Machine-learning estimates for real and hypothetical materials (not first-principles results):

[ML-r2SCAN+rVV10] Cs6Na2Li3TlSe6 (Cmcm): mh = 3.5 m0
[ML-r2SCAN+rVV10] Cs3Sn2I2Br5 (I4/mmm): mh = 0.163 m0
[ML-r2SCAN+rVV10] C28H26Ge2 (P-1): mh = 5.4 m0
[ML-r2SCAN+rVV10] TlCaInCl6 (P-31c): mh = 1.02 m0
[ML-r2SCAN+U] CaCsSn2O6 (Pc): mh = 7.0 m0
[ML-r²SCAN] Ca2MgP2 (Cmc21): mh = 0.77 m0
[ML-r²SCAN] CaZrF6 (Fm-3m): mh = 6.8 m0
[an ML model of a calculation of effective masses (r2SCAN on HSE06's structure, without spin-orbit coupling)] ordered ZnTe0.875S0.125 (Cm): mean hole effective mass mh* = 0.48 m0
[ML-r²SCAN] BaIn(BF4)F2 (P1): mh = 3.6 m0
[ML-r2SCAN+rVV10] C7H4BrN3O2 (P21/c): mh = 5.2 m0
[ML-r2SCAN+rVV10] Sr4Hf3SiB11AsO30 (P-1): mh = 11.4 m0
[ML-r²SCAN] Th4PaO10 (I4/m): mh = 8.6 m0